Estimates, from a fitted model

Columns: ML-estimated Debye characteristic temperature [K]; ML-estimated bulk modulus K [GPa]; ML-estimated atomic volume [Å³]; ML-estimated highest phonon frequency [wavenumbers]
La3HfAl6Pd3 310 90 20.6 340
SrCoIrO6 320 90 13.30 710
Sb₀.₃Sn₀.₇ 190 45 28.5 130
Pd₀.₁Rh₀.₉ 440 250 13.89 240
Lu₇Ni₂S₂ 220 80 21.9 270
Er₇Cu₂Se₂ 220 65 24.1 180
HgPbSe₂ 130 32 28.3 180
Ba₂VO(AsO₄)₂ 340 60 15.44 980
KB₅Se₈ 200 22 22.5 850
B₂MoIr₂ 290 300 11.10 630
TaTiNiO3 450 210 10.99 640
SrCdPd 200 53 24.7 160
SmFeTe 230 67 23.1 210
Li₆Ho₃As₅ 340 55 18.84 350
EuAgP2 260 63 20.8 320
Pr₃Sb₄Pt₃ 220 110 23.7 180
LuCr₆Sn₅.₉₅Al₀.₀₅ 330 90 18.16 260
Sb₂In₃Se₂ 170 33 31.1 210
Sn0.4Ge0.6S2 220 20 25.1 420
Ir₂Pd₁₅S₁₅ 270 130 16.71 410
Co₃H₈P₂N₆O₁₀ [P2₁/c] 400 37 9.89 3100
Co₁₈.₄₃Au₀.₅₇Cr₁₉Cu₉Fe₁₉Ni₃₄ 410 170 11.65 300
YbRu₄Sn₆ 280 130 19.76 270
LaBaCuO4 370 110 14.32 600